Key facts about BaSm1.8Nd0.2Te4
• ML-estimated band gap: 0.90 electronvolts
The standard ML-estimated total thermal conductivity of Zn0.4Ga0.6P0.7S0.3 is 11.4 W/(m K).
Importantly, the ML-estimated indentation hardness of Dy2BN3 is 1700 HV.
Reminder to self: ML-estimated volume per atom V₀ of H11Br2CO4 = 11.09 Å³ per atom.
Bi2Te0.2Se2.8 shows an ML-estimated band gap of around 0.22 electron-volts.
NaBiS1.94O0.06 shows an ML-estimated band gap of around 1.13 eV.
Sample: La5Ge1.6Sn0.4C2. Known ML-estimated electrical resistivity: 169 microhm-centimetres.
The ML-estimated bandgap of SrCdSn0.94Si0.06Se4 is close to 2.19 electron-volts.
material=CdSr2SO6, property=ML-estimated forbidden gap, value=4.6 electronvolts
By comparison, the ML-estimated band gap E_g of Hg3PSe4I is 1.95 electron volts.
TiSbTe3 has an ML-estimated lattice thermal conductivity of 1.38 W/m·K at room temperature.
In what follows, the ML-estimated melting point of PbSeI2Cl4 is taken as 470 K.
OK so barium cadmium niobate has an ML-estimated highest phonon frequency of 807 cm⁻¹.
This thesis concerns ClLuS (space group No. 59), which has an ML-estimated energy gap of 3.93 electronvolts.
Does anyone have the ML-estimated band gap of HoLiO2 handy?
It's 6.26 electron volts.
Cd2As3Cl: ML-estimated highest phonon frequency ω_max = 290 cm^-1